Machine-learning estimates, not calculations

[estimated r2SCAN+rVV10] film of Au(111) on GdAlO₃(001) (remark: this method failed a lab check: work of separation): work of separation = 0.96 J/m²